Rough figures, taken from calculations and perturbed at random.

According to approximate HSE06, the Ev(Ge) - Ev(Si₀.₂₅Ge₀.₇₅) for the interface of Ge on Si0.25Ge0.75(001) (remark: the alloy is an ordered stand-in) equals 0.19 eV.
For Se in place of As or P at the interface of In0.5Ga0.5As on InP(001) (1.43×10¹⁴ per cm²), the interface segregation energy with respect to a bulk-like site in InP at the approximate r²SCAN level of theory is -0.1 eV.
Entry for a N–Sr defect pair (N_O–Sr_La) in rhombohedral perovskite LaAlO₃ (remark: N_O–Sr_La(+5) may not be converged): approximate HSE06 (5+/3+) level relative to the valence band maximum = 0.4 eV.
Approximate HSE06 (VASP, unrelaxed) E_seg relative to the bulk for the Si₀.₅Ge₀.₅/amorphous Ti₀.₃₃(Si,Ge)0.67 interface (sample 4) with Ga in place of Si at site 1 of layer 5 (neighboring atoms: 1 Ge and 3 Si): -0.4 eV.
